Neural-network predictions for materials that may not exist:

Calculations on La2CaRu intermetallic in P4/mmm with ML-DFT-r2SCAN yield an imaginary part of the interband dielectric function at 3 eV of 10.9.